Estimated by a model fitted to DFT

1. hafnium(IV) oxide [Pca21], interstitial nickel atom complexed with an interstitial nickel atom: ML-HSE06 complex binding energy for (Ni_i–Ni_i)^{3+} formed from Ni_i^{+} + Ni_i^{2+} (positive if bound) -0.16 eV